compound, space group, case, method, remark, result
"non-crystalline Ti–La–O (18.2 at.% Ti, 18.2 at.% La and 63.6 at.% O)", -, -, ML-r²SCAN+rVV10, a learned potential made the glass, mass density (ρ) 5.28 g/cm3
SrIn2NpF8, Pmmm, (001) surface, ML-r2SCAN meta-GGA, -, VBM depth below vacuum 5.23 eV
triclinic Ca2Y2GaAsN6, P-1, -, ML-r²SCAN+rVV10, -, mean κ_lat at 300 K with no phonon–isotope scattering (r2SCAN phonon BTE) 5.2 W m⁻¹ K⁻¹
orthorhombic yttrium lanthanum oxide (YLaO3), Pnma, "La_Y–Y_La double antisite, charge: 0", ML-r²SCAN+U, -, energy cost of swapping two nearby atoms 1.02 eV
cubic cadmium zinc selenide (CdZn3Se4), P-43m, Tm_{Cd} defect, ML-r²SCAN with HSE06 band edges, further charges may be stable; 4f levels left out, trap level Et − Ev (+/0) 2.10 eV
Td-MoTe2–single-layer SnS2 interface, -, -, ML-r²SCAN+rVV10, -, unrelaxed interfacial cleavage energy 0.24 J/m^2
"non-crystalline Zr–Si–O (25.3 at.% Zr, 8 at.% Si and 66.7 at.% O)", -, -, ML-r²SCAN with HSE06's shift, a learned potential made the glass; this method failed a lab check, estimated Tauc band gap 5.27 eV
RuAl(110) on ZnAl2O4(001) (spinel structure), -, -, ML-r²SCAN+rVV10 with HSE06 band edges, -, Schottky barrier Φn 2.51 eV
Mo(110) bonded to NaCl(110), -, -, ML-r²SCAN+rVV10, this method failed a lab check, interface separation energy 0.67 J/m^2
hexagonal gold zinc silicide (Au6Zn2Si), P-62m, "neutral V_{Zn} defect, Zn-rich", ML-r2SCAN meta-GGA, -, ΔEf 0.52 eV
"non-crystalline Zn–W–Ga–O (24.8 at.% Zn, 8.4 at.% W, 6.8 at.% Ga and 60.1 at.% O)", -, -, ML-r²SCAN with HSE06's shift, a learned potential made the glass; this method failed a lab check, estimated Tauc band gap 3.74 eV
non-crystalline InGeSi (atomic ratio In:Ge:Si = 15:29:56), -, -, ML-r2SCAN meta-GGA, a learned potential made the glass, ε(0) 19.6
orthorhombic hafnium silicide (HfSi), Pnma, "Si_Hf–Hf_Si double antisite, charge: 0", ML-r2SCAN meta-GGA, -, energy cost of swapping two nearby atoms 6.07 eV
PbI2(0001)/Si(100) junction, -, -, ML-r²SCAN+rVV10 with HSE06 band edges, -, VBO (PbI2 relative to Si) -1.55 eV
bilayer of BiAgAs2Te6, -, -, ML-r²SCAN+rVV10, this method failed a lab check, separation energy per unit area 0.346 J/m^2
Cs2Te3, Cmc21, N on Te's site, ML-r²SCAN+rVV10 with HSE06 band edges, further charges may be stable, acceptor ionization energy (0/-) 1.13 eV
non-crystalline AsSbTeSe (atomic ratio As:Sb:Te:Se = 41:21:29:9), -, -, ML-r²SCAN+D3, a learned potential made the glass, per-atom formation energy 0.06 eV/atom
In0.5Ga0.5P/GaAs0.8125Sb0.1875 on GaP(001), -, -, ML-HSE06+SOC, this method failed a lab check, CBO (GaAs0.8125Sb0.1875 relative to In0.5Ga0.5P) -0.05 eV
tetragonal nickel vanadium selenide (Ni2VSe4), P-42m, "interstitial vanadium diffusion, path: the easiest", ML-r²SCAN+rVV10 on a learned potential's paths, -, Em 1.05 eV
amorphous Ti41Zr37Mo22 oxide, -, -, ML-r²SCAN with HSE06's shift, a learned potential made the glass; this method failed a lab check, estimated Tauc band gap 3.98 eV
monoclinic silver cobalt fluoride (Ag3CoF6), P21/c, -, ML-r²SCAN+U, without LO-TO splitting, highest optical phonon frequency at Γ 506 cm⁻¹
non-crystalline GaSiSbTeSe (atomic ratio Ga:Si:Sb:Te:Se = 42:5:3:7:43), -, -, an ML model of a learned potential, -, mass density (ρ) 4.60 g/cm3
rhombohedral calcium scandium tantalum nitride (Ca3ScTa3N8), R-3m, -, ML-r2SCAN meta-GGA, -, B0 182 GPa
amorphous Zr93W7 oxide, -, -, ML-r²SCAN+rVV10, a learned potential made the glass, energy of formation ΔEf -3.53 eV/atom